Machine-learning estimates, not calculations

Compound, Functional, Remark, Work of separation [J/m²]
monoclinic ScTaO4(11-1) on a cubic NaF(100) substrate, ML-predicted r2SCAN+rVV10, -, 0.5
tetragonal YPO4(100) on a cubic SrF2(111) substrate, ML-predicted r2SCAN+rVV10, -, 1
cubic CoSi2(111) on a trigonal PtSe2(0001) substrate, ML-predicted r2SCAN+rVV10, -, 0.9
tetragonal Mo2N(101) on a tetragonal GeO2(100) substrate, ML-predicted r2SCAN+rVV10, this method failed a lab check: work of separation, 2.7
rhombohedral NaHoS2(0001) on a tetragonal Bi2OS2(001) substrate, ML-predicted r2SCAN+rVV10, -, 0.3
cubic Pb(111) on a hexagonal Ru(10-11) substrate, ML-predicted r2SCAN+rVV10, -, 2.8
Fm-3m YSb(100) on Fd-3m Pd13Te3(100), ML-predicted r2SCAN+rVV10, -, 2.6
hexagonal ScB2(10-11) on a tetragonal Ta2Se(001) substrate, ML-predicted r2SCAN+rVV10, -, 0.9
R-3c LaCuO3(01-12) on Pm-3m SrTiO3(100), ML-predicted r2SCAN+rVV10, this method failed a lab check: work of separation, 3.2
cubic BAs(100) on an orthorhombic AgCd2GaS4(100) substrate, ML-predicted r2SCAN+rVV10, -, 1.3
tetragonal Mo5Si3(101) on a tetragonal NbIr(101) substrate, ML-predicted r2SCAN+rVV10, -, 4.6
rhombohedral NdAlO3(10-14) on a cubic AlP(110) substrate, ML-predicted r2SCAN+rVV10, -, 1.7
Fm-3m NaCl(100) on Pnma SrSnO3(010), ML-predicted r2SCAN+rVV10, -, 1.2
orthorhombic IrSi(011) on a cubic TbZn(111) substrate, ML-predicted r2SCAN+rVV10, -, 3.4
cubic Na(110) on a TiO2(101) [P4_2/mnm] substrate, ML-predicted r2SCAN+rVV10, this method failed a lab check: work of separation, 1.3
tetragonal Nb4O5(201) on a rhombohedral Sr2NBr(0001) substrate, ML-predicted r2SCAN+rVV10, this method failed a lab check: work of separation, 0.4
hexagonal Nb3S4(10-10) on a monoclinic V2O5(001) substrate, ML-predicted r2SCAN+rVV10, this method failed a lab check: work of separation, 1.6
orthorhombic Ir2Si(010) on a tetragonal Cr5B3(101) substrate, ML-predicted r2SCAN+rVV10, -, 5.1
rhombohedral CuAlO2(01-12) on a tetragonal SrHCl(001) substrate, ML-predicted r2SCAN+rVV10, -, 0.4
P63/mmc Ti3AlC2(0001) on Im-3m Li(111), ML-predicted r2SCAN+rVV10, -, 1.8
orthorhombic CrB4(101) on an orthorhombic AlInN2(100) [wurtzite (11-20)] substrate, ML-predicted r2SCAN+rVV10, this method failed a lab check: work of separation, 2.8
Pm-3m TiIr3(100) on Pm-3n Nb3Sn(100), ML-predicted r2SCAN+rVV10, -, 5.4
Fm-3m Al(111) on I41/amd BaCu2O2(100), ML-predicted r2SCAN+rVV10, this method failed a lab check: work of separation, 1.2
Pm-3m NbRh3(111) on P-3m1 PdTe2(0001), ML-predicted r2SCAN+rVV10, -, 2.4
P4/mbm Nb3Si2(110) on Fd-3m Si(110), ML-predicted r2SCAN+rVV10, this method failed a lab check: work of separation, 3.7
orthorhombic Ru2Si(100) on an orthorhombic Cu2HgSiS4(010) substrate, ML-predicted r2SCAN+rVV10, this method failed a lab check: work of separation, 2
P63/mmc La(0001) on P-3m1 PdTe2(0001), ML-predicted r2SCAN+rVV10, -, 2.4
cubic AgBr(100) on a rhombohedral CuInO2(11-20) substrate, ML-predicted r2SCAN+rVV10, -, 0.8
P43212 ZnP2(001) on Pnna GeAsSe(001), ML-predicted r2SCAN+rVV10, -, 0.4
hexagonal Ti(10-10) on a trigonal CaMg2Bi2(10-11) substrate, ML-predicted r2SCAN+rVV10, this method failed a lab check: work of separation, 1.7
cubic HoTl(110) on an orthorhombic YSi(010) substrate, ML-predicted r2SCAN+rVV10, -, 1.7
Fm-3m Th(111) on Pm-3m HfRu(110), ML-predicted r2SCAN+rVV10, -, 3.2